These calculated values have been blurred a little, so none is exact.

This section concerns the Cl-O pair (Cl_{O}–O_{i}) in corundum (aluminium oxide) (remark: Cl_O–O_i(+5) can rearrange into a lower defect; Cl_O–O_i(+5) has rearranged away from the named sites; Cl_O–O_i(+5) may not be converged), whose metastable (5+/4+) CTL above the VBM in approximate HSE is about 0.5 eV.
For a substitutional Ca impurity at the Zr site (Ca_{Zr}) in monoclinic zirconium oxide (P21/c, No. 14) (remark: the host may rearrange around Ca_Zr(0)), the approximate PBE0 metastable (0/−) CTL above the VBM is 2.5 eV.
What does approximate HSE give for the metastable (−/2−) CTL above the VBM of interstitial O (O_{i}) in ordered Hf0.5Zr0.5O2 (Pc, No. 7, compositionally ordered alloy)? 1.33 eV.
The approximate HSE functional places the metastable (0/−) CTL above the VBM for interstitial H in zinc-blende ZnS (F-43m) at 0.98 eV.
Next is the vacancy-vacancy pair (v_{O}–v_{O}) in zircon-type hafnium(IV) silicate, where approximate HSE puts the metastable (3+/2+) CTL above the VBM at about 1.89 eV.
For the metastable (3+/2+) CTL above the VBM for a substitutional N impurity at the O site (N_{O}) in monoclinic zirconium oxide, the approximate r²SCAN value is 0.04 eV.
Within the approximate r²SCAN approximation, the metastable (2−/3−) CTL above the VBM for the Mg-Sc pair (Mg_{Ti}–Sc_{Ti}) in tetragonal strontium titanium oxide (remark: sensitive to the host's soft mode; the perfect host can distort, which the reference lacks) takes the value about -0.17 eV.
Evaluating the metastable (7+/6+) CTL above the VBM for Ge on Zr's site next to N on O's site in monoclinic ZrO2 (P21/c) (remark: the host may rearrange around Ge_Zr–N_O(+7); Ge_Zr–N_O(+7) may not be converged) with approximate HSE gives about 1.88 eV.
